# Estimates from a network trained on simulations (not simulated directly)

When Ga₆AlVTe₈ [P-42m] is calculated with ML-r2SCAN+rVV10 shifted to the HSE06 gap, the linear absorption coefficient (direct transitions, 589 nm) is 7.5 per μm.